# Properties predicted by machine learning for materials that may not exist

I-42d CdGeAs2(110) on Fm-3m CaSe(100) | ML-r2SCAN+rVV10 (remark: this method failed a lab check) | work of separation: 0.38 J/m²
tetragonal YSi2 (001) grown on AlN (10-10) | ML-r2SCAN+rVV10 (remark: this method failed a lab check) | work of separation: 1.84 J/m²
P21/c MoO2(010) on R-3 ZnPdF6(01-12) | ML-r2SCAN+rVV10 (remark: this method failed a lab check) | work of separation: 1.37 J/m²
CaGe2O5 (10-1) grown on 4H SiC (11-20) | ML-r2SCAN+rVV10 (remark: this method failed a lab check) | work of separation: 2.23 J/m²
NbAs2 (20-1) grown on Cs2PtCl6 (100) | ML-r2SCAN+rVV10 (remark: this method failed a lab check) | work of separation: 0.16 J/m²
AuSn (0001) grown on Zn2V2O7 (111) | ML-r2SCAN+rVV10 (remark: this method failed a lab check) | work of separation: 0.77 J/m²
Fm-3m Ca(100) on R-3c InF3(01-12) | ML-r2SCAN+rVV10 (remark: this method failed a lab check) | work of separation: 4.17 J/m²
WN (10-10) grown on CuInS2 (101) | ML-r2SCAN+rVV10 (remark: this method failed a lab check) | work of separation: 0.61 J/m²